Machine-learning estimates, not calculations

According to ML-HSE06, Cu_i–Be_i in baddeleyite-type hafnium dioxide has a binding energy (positive if they attract) (Be_i(0) + Cu_i(-1) → Be_i–Cu_i(-1)) of 0.65 eV.